formula	symmetry	functional	localized surface plasmon resonance quality factor −ε1/ε2 at 633 nm
Th8In2Sb	#129	ML-DFT (r2SCAN)	0.5
Y3Mg3Ni2	#12	ML-DFT (r2SCAN)	0.3
Pd4MnTe2	#123	ML-DFT (r2SCAN)	0.1
Zr3Ru2Zn3	#189	ML-DFT (r2SCAN)	0.2
Y7NbV21Co3	#8	ML-DFT (r2SCAN)	0.1
Sc2Pt5Al	#55	ML-DFT (r2SCAN)	0.0
Pt2In	#62	ML-DFT (r2SCAN)	0.3
Sc4Cu3Mg	P4/mmm	ML-DFT (r2SCAN)	0.2
Ir7V	#225	ML-DFT (r2SCAN)	0.4
LaCo14Si49Pd3	P3m1	ML-DFT (r2SCAN)	0.0
Y2AlGa8Si	#12	ML-DFT (r2SCAN)	0.5
SrAg8In3	#160	ML-DFT (r2SCAN)	1.0